1. ScSnAsO [P4/nmm]: ML-r2SCAN elastic stiffness constant C11 151 GPa
2. Rh(001)/baddeleyite-type ZrO2(001): ML-r2SCAN+rVV10 (remark: this method failed a lab check) Wad (capped at 2γ_metal) 1.84 J m⁻²
3. Zn3CaS4 [I-42m]: ML-r2SCAN largest squared thickness coupling factor 2.05 %
4. SrMgGa3 [I4mm]: ML-r2SCAN absorption cross section per particle volume (C_abs/V) for a small sphere immersed in water, 700 to 1350 nm 5.22 μm²/μm³
5. Mo2B(001) [I4/mcm] with an YGa2(0001) [P6/mmm] overlayer: ML-r2SCAN+rVV10 contact potential difference -0.65 eV
6. Sc2Mg5N [R-3m]: ML-r2SCAN vm 4.11 km s⁻¹
7. LaPaCo [P21/m]: ML-r2SCAN plasma frequency along the direction where it is highest 3.59 eV
8. Cu2Ga2O5 [C2/m]: ML-r2SCAN energy of the lowest non-ferromagnetic order relative to the ferromagnetic state -28 meV per magnetic atom
9. CdTeBr4 [Pnma]: ML-r2SCAN+U band-gap shift per unit pressure -48 meV/GPa
10. Ca3Pt4As4 [Pmmm]: ML-r2SCAN −Re(ε)/Im(ε) at a wavelength of 633 nm 0.06
11. CuSc2O4 [P21/c]: ML-DD-r2SCANH with spin-orbit coupling DD-r²SCANH Eg(min. direct) − Eg(fundamental) 0.031 eV
12. Er2Co3NiGe4 [P-4m2]: ML-r2SCAN (remark: 4f moments left out) maximum spin moment within an atomic sphere 1.14 μ_B